Properties predicted by machine learning for possibly hypothetical materials.

## YNiCu (#63)
ML-DFT (r2SCAN) results
reflectance at a wavelength of 550 nm: 58.2 %

## Ti3Ag2In3 (#71)
ML-DFT (r2SCAN) results
reflectance at a wavelength of 550 nm: 53.0 %

## rocksalt DySe
ML-r2SCAN+rVV10 results
reflectance at a wavelength of 550 nm: 65.2 %

## SrNb2Ge2C (#123)
ML-DFT (r2SCAN) results
reflectance at a wavelength of 550 nm: 47.8 %